ML-r2SCAN+rVV10 predicts that ScPS4 (P-1) has a predicted gap slope with log volume of 1.32 eV.
ML-r2SCAN+rVV10 predicts that C3H6LiO7P (P-1) has a predicted gap slope with log volume of 1.32 eV.
ML-r2SCAN+U predicts that V3Tl5O12 (Ia-3d) has a predicted gap slope with log volume of 0.84 eV.
ML-r2SCAN gives SrEuSbF (P63mc) a predicted gap slope with log volume of 0.56 eV.
ML-r2SCAN+U predicts that YFeLi2Se4 (P-3m1) has a predicted gap slope with log volume of 1.38 eV.
ML-r2SCAN+U predicts that Mn3AgY4O12 (P-1) has a predicted gap slope with log volume of 1.86 eV.
ML-r2SCAN predicts that Bi2BaO6 (Fddd) has a predicted gap slope with log volume of -2.45 eV.
ML-r2SCAN+U gives ZnNiGe2O6 (P21/c) a predicted gap slope with log volume of -0.31 eV.
ML-r2SCAN gives BaInBS4 (Imma) a predicted gap slope with log volume of -0.07 eV.
ML-r2SCAN+rVV10 gives Zn24H30La2Se18P6 (P-1) a predicted gap slope with log volume of -0.53 eV.
ML-r2SCAN+rVV10 predicts that Mn2RbCl5 (I4/mcm) has a predicted gap slope with log volume of 1.48 eV.
ML-r2SCAN predicts that LaSiO2N (Cmcm) has a predicted gap slope with log volume of -2.36 eV.
ML-r2SCAN+U gives V2MnO7 (P21) a predicted gap slope with log volume of -2.29 eV.
ML-r2SCAN gives In7Y7La4Sr17O44 (Cmc21) a predicted gap slope with log volume of -2.94 eV.
ML-r2SCAN+U gives VFe3Mg2O8 (C2/m) a predicted gap slope with log volume of 2.04 eV.
ML-r2SCAN gives AgInLa4Se8 (C2) a predicted gap slope with log volume of 1.24 eV.
ML-r2SCAN predicts that Ba2ZnRhB3O9 (P-1) has a predicted gap slope with log volume of -1.89 eV.
ML-r2SCAN gives GaCdPS (R3m) a predicted gap slope with log volume of -5.54 eV.
ML-r2SCAN gives SnY2TeS6 (Amm2) a predicted gap slope with log volume of 2.06 eV.
ML-r2SCAN+U gives TaRhNi2O6 (R3) a predicted gap slope with log volume of -1.54 eV.
ML-r2SCAN+rVV10 gives Rb3TlCl6 (P21/c) a predicted gap slope with log volume of -0.63 eV.
ML-r2SCAN gives W5Cu4O17 (P-1) a predicted gap slope with log volume of 1.43 eV.
ML-r2SCAN predicts that InLa3S6 (Cmc21) has a predicted gap slope with log volume of 1.09 eV.
ML-r2SCAN gives BaPd2Ru7C7S11 (C2/c) a predicted gap slope with log volume of 0.17 eV.
ML-r2SCAN predicts that Sr2HN2Br (R-3m) has a predicted gap slope with log volume of -1.05 eV.
ML-r2SCAN predicts that Li3ErB2O6 (P21/c) (remark: 4f levels left out) has a predicted gap slope with log volume of -5.76 eV.
ML-r2SCAN+rVV10 gives C13H10NO2P (C2) a predicted gap slope with log volume of 1.37 eV.
ML-r2SCAN+rVV10 gives CuSb4N10H10Br2 (P-1) a predicted gap slope with log volume of 0.67 eV.
ML-r2SCAN predicts that BiY4La3P8O32 (P-1) has a predicted gap slope with log volume of -4.27 eV.
ML-r2SCAN gives Er3S2F5 (Pnma) (remark: 4f levels left out) a predicted gap slope with log volume of -0.16 eV.
ML-r2SCAN+rVV10 predicts that B6H2N6O2 (P21/c) has a predicted gap slope with log volume of -0.52 eV.
ML-r2SCAN+rVV10 predicts that Ge2H8K2N8O8 (Cc) has a predicted gap slope with log volume of 0.77 eV.